ML-DFT (r2SCAN) gives a (0 0 1)-oriented Ti<sub>6</sub>InGa<sub>2</sub>Ag<sub>6</sub>Rh<sub>3</sub>O<sub>24</sub> surface in C2/m an adsorption energy E<sub>ads</sub> of N at the r2SCAN level of 2.4 eV.
ML-r²SCAN+rVV10 with HSE06 band edges gives cubic GaAs(100) grown on γ-Mg<sub>2</sub>GeO<sub>4</sub>(111) a valence band offset of GaAs with respect to Mg<sub>2</sub>GeO<sub>4</sub> of 3.6 eV.
ML-HSE06 + SOC gives the interface of InGaAs (In fraction 0.8125) with MgS grown on In<sub>0.6875</sub>Al<sub>0.3125</sub>As(110) (remark: this method failed a lab check) a valence band offset of In<sub>0.8125</sub>Ga<sub>0.1875</sub>As with respect to MgS of 2.3 eV.
an ML model of a learned potential gives a-Ga<sub>11</sub>As<sub>14</sub>S<sub>75</sub> a mass per unit volume of 2.6 g cm⁻³.
an ML model of a dielectric-dependent hybrid + SOC gives the interface of β-Al<sub>0.5</sub>In<sub>0.25</sub>Ga<sub>1.25</sub>O<sub>3</sub> with β-AlIn<sub>0.5</sub>Ga<sub>0.5</sub>O<sub>3</sub> grown on β-Al<sub>0.5</sub>Ga<sub>1.5</sub>O<sub>3</sub>(010) (remark: this method failed a lab check) a valence band offset of β-Al<sub>0.5</sub>In<sub>0.25</sub>Ga<sub>1.25</sub>O<sub>3</sub> with respect to β-AlIn<sub>0.5</sub>Ga<sub>0.5</sub>O<sub>3</sub> of 0.1 eV.
ML-DFT (r2SCAN) gives a neutral O vacancy in MnCr<sub>2</sub>VO<sub>8</sub> in Cmmm (oxygen-rich environment) an E<sub>f</sub> of 1.9 eV.
ML-DFT (r2SCAN) predicts that amorphous 63.9SiO<sub>2</sub>·25.9Sc<sub>2</sub>O<sub>3</sub>·6.8Y<sub>2</sub>O<sub>3</sub>·3.4Al<sub>2</sub>O<sub>3</sub> (remark: a learned potential made the glass) has a formation energy per atom (ΔE<sub>f</sub>) of -3.3 eV per atom.
ML-r²SCAN+rVV10 with HSE06 band edges predicts that Sn(100) in contact with fluorite-type PbF<sub>2</sub>(111) has an n-type barrier height of 2.1 eV.